Approximate values from a learned model for materials that may not exist (not calculations):

ML-r²SCAN run on tetragonal ZnCs₃H₅ (space group No. 140) finished: electronic polarisability = 20.8 Å³ per formula unit
ML-HSE06 run on tetragonal SnHo₂GeN₄ (space group No. 121) finished: electronic polarisability = 18.9 Å³ per formula unit
ML-r²SCAN run on PIrSe (space group P213) finished: electronic polarisability = 10.0 Å³ per formula unit
ML-PBEsol+U run on monoclinic AlNi₂PO₆ (space group No. 5) finished: electronic polarisability = 11.8 Å³ per formula unit
ML-PBEsol+U run on ZnNiTe2Ru2O12 (space group C2/c) finished: electronic polarisability = 33.3 Å³ per formula unit
ML-PBEsol+U run on MgNi3O4 (space group Ama2) finished: electronic polarisability = 11.0 Å³ per formula unit
ML-HSE06 run on orthorhombic W₃MoFe₃MnCa₈O₂₄ (space group No. 63) finished: electronic polarisability = 50.0 Å³ per formula unit
ML-r2SCAN and HSE06 run on triclinic V₃LiGe₂F₁₈ (space group No. 2) finished: electronic polarisability = 20.6 Å³ per formula unit
ML-r2SCAN and r2SCAN+rVV10 run on rhombohedral Sb₂TeSe₂ (space group No. 160) finished: electronic polarisability = 31.2 Å³ per formula unit
ML-r2SCAN and r2SCAN+rVV10 run on monoclinic Mg₂Ba₆Si₃Te₈S₁₂ (space group No. 11) finished: electronic polarisability = 85 Å³ per formula unit
ML-HSE06 run on trigonal SnSi₃O₈ (space group No. 154) finished: electronic polarisability = 13.0 Å³ per formula unit
ML-r²SCAN run on monoclinic SnBaN₂ (space group No. 15) finished: electronic polarisability = 12.0 Å³ per formula unit
ML-r2SCAN and r2SCAN+rVV10 run on monoclinic Ga₂Mg₂La₂Ca₅SrTe₁₄ (space group No. 15) finished: electronic polarisability = 85 Å³ per formula unit
ML-r2SCAN+U and PBEsol+U run on monoclinic GaBi₃O₇ (space group No. 4) finished: electronic polarisability = 24.3 Å³ per formula unit
ML-r2SCAN and r2SCAN+rVV10 run on HgZnGeS4 (space group I-4) finished: electronic polarisability = 23.7 Å³ per formula unit
ML-r2SCAN+U and HSE06 run on rhombohedral CaVSe₂O₆ (space group No. 148) finished: electronic polarisability = 15.7 Å³ per formula unit